Machine-learning estimates, not calculations

Formula & Method & Remark & Work of separation [J/m²] \\
\hline
hexagonal WS$_2$(0001) covered by chalcopyrite AgAlTe$_2$(103) & ML-predicted r2SCAN+rVV10 & - & 0.2 \\
hexagonal WC(11-20) covered by cubic Fe$_4$N(100) & ML-predicted r2SCAN+rVV10 & - & 5.2 \\
P63/mmc Ti(0001)/R-3m RbLaS2(10-14) junction & ML-predicted r2SCAN+rVV10 & this method failed a lab check: work of separation & 1.4 \\
Im-3m Cs(110) on Pnma ScAlO3(100) & ML-predicted r2SCAN+rVV10 & this method failed a lab check: work of separation & 0.7 \\
cubic BeS(111)A covered by orthorhombic Pt$_2$Ge$_3$(100) & ML-predicted r2SCAN+rVV10 & this method failed a lab check: work of separation & 1.3 \\
orthorhombic GeAsSe(001) covered by tetragonal Ca$_2$ZnN$_2$(001) & ML-predicted r2SCAN+rVV10 & - & 0.5 \\
orthorhombic Nb$_2$B$_3$(010) covered by CsCl-type TbMg(110) & ML-predicted r2SCAN+rVV10 & - & 2.8 \\
cubic Si(100) covered by cubic PtAl(100) & ML-predicted r2SCAN+rVV10 & this method failed a lab check: work of separation & 2.2 \\
orthorhombic OsP$_2$(001) covered by orthorhombic SrSn(001) & ML-predicted r2SCAN+rVV10 & this method failed a lab check: work of separation & 1.8 \\
tetragonal Sr$_2$TiO$_4$(001) covered by tetragonal VNi$_3$(001) & ML-predicted r2SCAN+rVV10 & this method failed a lab check: work of separation & 1.6 \\
R-3m As(0001) on Cmc21 Ag2GeS3(010) & ML-predicted r2SCAN+rVV10 & this method failed a lab check: work of separation & 0.5 \\
orthorhombic Ca$_2$SnO$_4$(111) covered by cubic VFeSb(110) & ML-predicted r2SCAN+rVV10 & - & 1.7 \\
orthorhombic Ir$_2$Si(001) covered by tetragonal MoO$_2$(100) & ML-predicted r2SCAN+rVV10 & - & 1.6 \\
Ir(111) on YVO4(100) (zircon structure) & ML-predicted r2SCAN+rVV10 & this method failed a lab check: a work of adhesion's change between two substrates & 1 \\
H-phase Ti$_2$AlN(0001) covered by cubic FeRh(100) & ML-predicted r2SCAN+rVV10 & - & 4.3 \\
body-centered cubic V(100) covered by cubic BaMoO$_3$(111) & ML-predicted r2SCAN+rVV10 & - & 3.3 \\
KCl(001) with a K(110) overlayer & ML-predicted r2SCAN+rVV10 & this method failed a lab check: a work of adhesion's change between two substrates & 0.2 \\
L12 Ni$_3$Si(111) covered by monoclinic MoO$_2$(10-1) & ML-predicted r2SCAN+rVV10 & - & 1.7 \\
cubic ScNiSb(100) covered by orthorhombic FeB(110) & ML-predicted r2SCAN+rVV10 & this method failed a lab check: work of separation & 2.5 \\
tetragonal Mo$_2$N(100) covered by body-centered cubic Ta(110) & ML-predicted r2SCAN+rVV10 & - & 4.6 \\
hexagonal AgCoO$_2$(0001) covered by tetragonal TiAl(101) & ML-predicted r2SCAN+rVV10 & this method failed a lab check: work of separation & 2.7 \\
C2/m HgCdO2(11-1) on P21/m ZrS3(001) & ML-predicted r2SCAN+rVV10 & - & 0.4 \\
cubic LaPd$_3$(111) covered by orthorhombic YGe(010) & ML-predicted r2SCAN+rVV10 & - & 2.2 \\
hexagonal MoS$_2$(0001) covered by cubic AuZn(110) & ML-predicted r2SCAN+rVV10 & this method failed a lab check: work of separation & 0.5 \\
monoclinic Pt$_3$Si(11-1) covered by full-Heusler Co$_2$FeAl(110) & ML-predicted r2SCAN+rVV10 & - & 4 \\
C49 ZrSi$_2$(021) covered by tetragonal ZrH$_2$(101) & ML-predicted r2SCAN+rVV10 & - & 2.6 \\
tetragonal BaWO$_4$(001) covered by cubic CoAl(100) & ML-predicted r2SCAN+rVV10 & this method failed a lab check: work of separation & 1.6 \\
hexagonal Nb$_3$Se$_4$(10-10) covered by tetragonal Nb$_5$Se$_4$(100) & ML-predicted r2SCAN+rVV10 & - & 1.5 \\
triclinic Mg$_2$V$_2$O$_7$(001) covered by cubic VN(100) & ML-predicted r2SCAN+rVV10 & this method failed a lab check: work of separation & 1.3 \\
Cmcm ScSi(010) on P-62m CaAgP(10-10) & ML-predicted r2SCAN+rVV10 & this method failed a lab check: work of separation & 1.9 \\
monoclinic NbSb$_2$(10-1) covered by hexagonal Re(0001) & ML-predicted r2SCAN+rVV10 & - & 2.3 \\
orthorhombic Ca$_3$GeO(110) covered by rhombohedral MgPSe$_3$(0001) & ML-predicted r2SCAN+rVV10 & - & 1.3 \\